Surrogate-model predictions

GaSb, chlorine substituting for antimony adjacent to hydrogen in an interstitial position / surrogate DFT-HSE06 / binding energy (neutral defects, positive means attraction) 1.47 eV
β-Ga2O3 (C2/m), I on O's site next to N on O's site / surrogate DFT-HSE06 / binding energy ((I_O-N_O) (q = +3) from I_O (q = +1) + N_O (q = +2), positive means attraction) -0.37 eV
GaAs, germanium substituting for gallium adjacent to titanium substituting for gallium / estimated DFT-HSE06 / binding energy ((Ge_Ga-Ti_Ga) (q = +2) from Ge_Ga (q = +1) + Ti_Ga (q = +1), positive means attraction) -0.29 eV
MgO (Fm-3m), B on Mg's site next to interstitial C / surrogate DFT-HSE06 / binding energy ((B_Mg-C_i) (q = -1) from B_Mg (q = +1) + C_i (q = -2), positive means attraction) 4.47 eV
monoclinic HfO2 (P21/c), As on O's site next to interstitial Li / ML-estimated DFT-HSE06 (remark: shallow levels aren't counted) / (2+/0) level relative to the valence band maximum 2.22 eV
sinoite (Si2N2O), lutetium substituting for silicon adjacent to tellurium substituting for nitrogen / ML-estimated DFT-HSE06 / binding energy (E_F = E_v + E_g/2, positive means attraction) 1.41 eV
Ge, substitutional nitrogen impurity adjacent to a substitutional vanadium impurity / ML-predicted DFT-HSE06 / binding energy ((N_Ge-vanadium_Ge) (q = -1) from N_Ge (q = 0) + vanadium_Ge (q = -1), positive means attraction) 1.22 eV
h-BN, arsenic substituting for nitrogen adjacent to gallium substituting for nitrogen / estimated DFT-HSE06 / binding energy ((As_N-Ga_N) (q = +1) from As_N (q = 0) + Ga_N (q = +1), positive means attraction) 1.1 eV
corundum Al2O3 (No. 167), chromium hopping between interstitial positions, 2+ charge state / ML-DFT-HSE06 / migration barrier 3.74 eV
zinc-blende AlAs (F-43m), Fe on Al's site next to Se on As's site / ML-DFT-HSE06 / binding energy ((Fe_Al-Se_As) (q = 0) from Fe_Al (q = -1) + Se_As (q = +1), positive means attraction) 0.77 eV
zinc-blende Si0.5Ge0.5, palladium substituting for silicon adjacent to oxygen in an interstitial position, an ordered alloy / surrogate DFT-HSE06 / binding energy ((Pd_Si-O_i) (q = -2) from Pd_Si (q = -2) + O_i (q = 0), positive means attraction) 0.29 eV
alpha-BeO, lanthanum substituting for beryllium adjacent to sodium in an interstitial position / ML-estimated DFT-HSE06 / binding energy ((La_Be-Na_i) (q = -2) from La_Be (q = -1) + Na_i (q = -1), positive means attraction) 1.26 eV
AlN, oxygen substituting for nitrogen adjacent to oxygen substituting for nitrogen / ML-DFT-HSE06 / binding energy ((O_N-O_N) (q = 0) from O_N (q = -1) + O_N (q = +1), positive means attraction) 1.17 eV
rock-salt TaC (No. 225), magnesium–vacancy pair moving on the tantalum sublattice / ML-DFT-r2SCAN / migration barrier 4.65 eV
cubic Sc2O3 (No. 206), iodine substituting for oxygen adjacent to tungsten substituting for scandium / ML-DFT-HSE06 / binding energy ((I_O-W_Sc) (q = +6) from I_O (q = +3) + W_Sc (q = +3), positive means attraction) -1.64 eV
α-quartz GeO2, indium substituting for germanium adjacent to nitrogen substituting for oxygen / ML-predicted DFT-HSE06 (remark: shallow levels aren't counted) / (0/-) level relative to the valence band maximum 2.69 eV
zinc-blende ZnSe (F-43m), Mg on Zn's site next to interstitial Cu / ML-DFT-HSE06 (remark: shallow levels aren't counted) / (+/-) level relative to the valence band maximum 2.32 eV
ordered Hf0.5Zr0.5O2 (No. 7), scandium substituting for hafnium adjacent to tellurium substituting for oxygen, an ordered alloy / estimated DFT-HSE06 (remark: shallow levels aren't counted) / (7+/5+) level relative to the valence band maximum 0.74 eV
Y2O3 (Ia-3), Cd migration by the vacancy mechanism, bixbyite, on Y's site, paired with a vacancy of Y, charge -4 / ML-DFT-r2SCAN / migration barrier 2.34 eV
α-quartz SiO2 (No. 154), silicon-on-oxygen antisite defect adjacent to an oxygen self-interstitial / ML-predicted DFT-HSE06 (remark: shallow levels aren't counted) / (2-/4-) level relative to the valence band maximum 7.28 eV
orthorhombic YF3 (No. 62), sulfur–vacancy pair moving on the fluorine sublattice, 2+ charge state / ML-DFT-HSE06 / migration barrier 1.17 eV
zircon-type ZrSiO4 (No. 141), arsenic hopping between interstitial positions, 5+ charge state / ML-predicted DFT-r2SCAN / migration barrier 1.41 eV
4H-SiC (No. 186), nickel–vacancy pair moving on the silicon sublattice, 1+ charge state / estimated DFT-HSE06 / migration barrier 4.8 eV
C (Fd-3m), Se migration by the interstitial mechanism, diamond-cubic, charge +2 / ML-estimated DFT-r2SCAN / migration barrier 5.34 eV
wurtzite ZnO (P63mc), Si on Zn's site next to interstitial vanadium (V, which isn't a vacancy) / surrogate DFT-HSE06 / binding energy ((Si_Zn-vanadium_i) (q = +4) from Si_Zn (q = +2) + vanadium_i (q = +2), positive means attraction) -1.6 eV
rutile SnO2, niobium substituting for tin adjacent to zirconium substituting for tin / estimated DFT-HSE06 / binding energy (p-type limit, E_F = E_v, positive means attraction) 0.01 eV
zinc-blende BAs (No. 216), nickel hopping between interstitial positions, 2+ charge state / ML-estimated DFT-HSE06 / migration barrier 1.88 eV
Si, chromium in an interstitial position adjacent to copper in an interstitial position / surrogate DFT-HSE06 (remark: shallow levels aren't counted) / (+/0) level relative to the valence band maximum 1.07 eV
rutile TiO2, gallium substituting for titanium adjacent to copper in an interstitial position / surrogate DFT-HSE06 (remark: shallow levels aren't counted) / (3+/2+) level relative to the valence band maximum 0.16 eV
beta-Si3N4, boron substituting for silicon adjacent to sulfur substituting for nitrogen / ML-DFT-HSE06 (remark: shallow levels aren't counted) / (0/2-) level's depth below the conduction band minimum 0.47 eV
CuAu-I ordered In0.5Ga0.5As (No. 115), aluminum substituting for indium adjacent to silicon substituting for indium, an ordered alloy / ML-estimated DFT-HSE06 / binding energy (neutral defects, positive means attraction) -0.08 eV
InP, beryllium substituting for indium adjacent to vanadium in an interstitial position / ML-estimated DFT-HSE06 / binding energy ((Be_In-vanadium_i) (q = +2) from Be_In (q = -1) + vanadium_i (q = +3), positive means attraction) 1.45 eV